Surrogate-model predictions

compound; theory; remark; work of separation W_sep [J/m²]
SrN6(011) (Fddd) on top of CoCr2O4(110) (Fd-3m); ML-predicted r2SCAN+rVV10; -; 1.21
HfTe2(0001) (P-3m1) on top of Cu2GeSe3(010) (Cc); ML-predicted r2SCAN+rVV10; this method failed a lab check: work of separation; 0.24